{"compound": "Ba2MgBiAs", "space_group": "Cmc21", "method": "ML-DFT-HSE06", "predicted band gap [eV]": 1.13}
{"compound": "BaGeSi₃O₉", "space_group": "P-6c2, #188", "system": "N-for-O substitution (N_O)", "method": "ML-DFT-HSE06", "remark": "further charges may be stable", "(0/−) thermodynamic transition level above the valence band edge [eV]": 2.32}
{"compound": "Hf₁₂Sn₃Ge₄C₆", "space_group": "P4mm, #99", "method": "ML-DFT-r2SCAN", "predicted band gap [eV]": 0.00}
{"compound": "monolayer BiOI on Rh(110)", "method": "ML-r2SCAN+rVV10 with HSE06 band edges", "remark": "this method failed a lab check", "Φ_Bn [eV]": -0.43}
{"compound": "amorphous Si48B41Li11 oxide", "method": "ML-r2SCAN+rVV10", "remark": "a learned potential made the glass", "Young's modulus of elasticity [GPa]": 46.8}
{"compound": "Ca₄Zn₆AgSn₈Au", "space_group": "P3m1, #156", "method": "ML-r2SCAN, from the Fermi surface", "average plasma frequency ω_p [eV]": 4.03}
{"compound": "CaCoBiAl", "space_group": "P-62m, #189", "method": "ML-DFT-r2SCAN", "intraband plasma frequency [eV]": 2.97}
{"compound": "Sr₃ScAlN₄(100)", "space_group": "Pnna, #52", "method": "ML-DFT-r2SCAN", "E_vac − E_VBM [eV]": 2.20}
{"compound": "SrMnPt₆", "space_group": "P4/mmm, #123", "method": "ML-DFT-r2SCAN", "bulk modulus B_0 [GPa]": 169}
{"compound": "Li6Tl2GeI6O21", "space_group": "P-1", "method": "ML-DFT-r2SCAN", "effective hole mass [m_e]": 5.1}
{"compound": "Ga–Si–Ba–Ti–O glass (23.8 at.% Ga, 7.8 at.% Si, 5.1 at.% Ba, 2.3 at.% Ti and 61 at.% O)", "method": "ML-DFT-r2SCAN", "remark": "a learned potential made the glass", "static relative permittivity": 10.1}
{"compound": "Ba₇CaMg₄As₈", "space_group": "P-4, #81", "method": "ML-DFT-r2SCAN", "α_V/3 at 300 K [ppm/°C]": 14.1}
{"compound": "In0.8125Ga0.1875As0.875Sb0.125/InAs0.9375Sb0.0625 on InAs(001)", "method": "ML-HSE06 with spin–orbit coupling", "remark": "this method failed a lab check", "E_v(In₀.₈₁₂₅Ga₀.₁₈₇₅As₀.₈₇₅Sb₀.₁₂₅) - E_v(InAs₀.₉₃₇₅Sb₀.₀₆₂₅) [eV]": 0.06}
{"compound": "AgBiTiO₄", "space_group": "Imma, #74", "method": "ML-DFT-r2SCAN", "enthalpy of formation [eV/atom]": -1.87}
{"compound": "MoSi₂(110)/1L-GeS", "method": "ML-r2SCAN+rVV10 with HSE06 band edges", "remark": "this method failed a lab check", "Φ_Bn [eV]": 0.89}
{"compound": "K6MnF12", "space_group": "R-3", "method": "ML-DFT-r2SCAN", "effective hole mass [m_e]": 19.6}
{"compound": "Ca2TiWN4", "space_group": "I-42m", "method": "ML-DFT-r2SCAN", "enthalpy of formation [eV/atom]": -1.19}
{"compound": "ZnGeAsP", "space_group": "I2₁2₁2₁, #24", "method": "ML-r2SCAN and r2SCAN+rVV10", "ion-clamped dielectric constant": 11.7}
{"compound": "Nb₂Si₉Sn₆Se₁₈", "space_group": "C2/m, #12", "method": "ML-r2SCAN+rVV10", "enthalpy of formation [eV/atom]": -0.39}
{"compound": "Nb₄P₃N(111)", "space_group": "Pmm2, #25", "method": "ML-RPBE", "adsorption energy of atomic sulfur at the GGA-RPBE level [eV]": -2.07}
{"compound": "WSb(0001)", "space_group": "P-6m2, #187", "method": "ML-DFT-r2SCAN", "work function φ [eV]": 4.95}
{"compound": "KSc2Os", "space_group": "P4/nmm", "system": "(101) surface", "method": "ML-RPBE", "adsorption energy of CO calculated with the RPBE functional [eV]": -1.78}
{"compound": "Hf3ZrSc8N12", "space_group": "Immm", "system": "(110) surface", "method": "ML-BEEF-vdW, on RPBE's structures", "BEEF-vdW hydrogen adsorption energy E_ads [eV]": -0.03}
{"compound": "MgAl₄GeAu₂", "space_group": "P4/mmm, #123", "method": "ML-DFT-r2SCAN", "electrical resistivity at 300 K [μΩ cm]": 12.7}
{"compound": "CsRb₂SbS₃", "space_group": "Pna2₁, #33", "method": "ML-r2SCAN+rVV10", "remark": "without LO-TO splitting", "highest-frequency Γ mode without LO–TO splitting [cm⁻¹]": 347}
{"compound": "Ba₁₅SrCu₈O₂₄", "space_group": "C2, #5", "method": "ML-r2SCAN+U", "predicted band gap [eV]": 1.37}
{"compound": "CsBi₂", "space_group": "Fd-3m, #227", "method": "ML-r2SCAN+rVV10", "enthalpy of formation [eV/atom]": -0.37}
{"compound": "BL NbFe₂TeSe", "method": "ML-r2SCAN+rVV10", "remark": "this method failed a lab check", "energy per unit area required to separate the layers [J m-2]": 0.366}
{"compound": "Mg–Al–Si–O glass (17.4 at.% Mg, 13.2 at.% Al, 10.7 at.% Si and 58.7 at.% O)", "method": "ML-DFT-HSE06", "remark": "a learned potential made the glass", "predicted energy gap including band tails [eV]": 5.15}
{"compound": "Al(110)/1L-α-In₂Se₃ (octahedral In down)", "method": "ML-r2SCAN+rVV10 with HSE06 band edges", "remark": "this method failed a lab check", "Φ_Bn [eV]": -0.34}
{"compound": "Li₂Zn₂Ga₂Se₅S₂", "space_group": "C2/c, #15", "method": "ML-DFT-r2SCAN", "static ε_r": 9.6}
{"compound": "La2CdGa10", "space_group": "I4/mmm", "method": "ML-r2SCAN+rVV10, quasi-harmonic to first order", "r²SCAN orientation-averaged coefficient of linear thermal expansion at 300 K [ppm/°C]": 15.5}